Neural-network predictions for materials that may not exist (not calculations)

ML-r²SCAN run on Ca16N32Sn9TiZr6 (C2/m, monoclinic) finished: estimated band gap E_g = 1.70 eV
ML-optB86b-vdW run on In2SiTe (P2_12_12_1, orthorhombic) finished: estimated band gap E_g = 0.27 eV
ML-GGA-PBEsol run on AgS6Ta3 (P6_3/mcm, hexagonal) finished: estimated band gap E_g = 0.00 eV
ML-r²SCAN run on BiYb (P4/nmm, tetragonal) finished: estimated band gap E_g = 0.00 eV
ML-r²SCAN run on Ga2Ni3Pt3 (Pmmm, orthorhombic) finished: estimated band gap E_g = 0.00 eV
ML-r²SCAN run on YAu4Ge3 (P4/mmm) finished: estimated band gap E_g = 0.00 eV
ML-r²SCAN run on Al9C9Sc2Y (Cmce, orthorhombic) finished: estimated band gap E_g = 0.40 eV
ML-r²SCAN+rVV10 run on K2Y2PuSe6 (C2/m) finished: estimated band gap E_g = 0.74 eV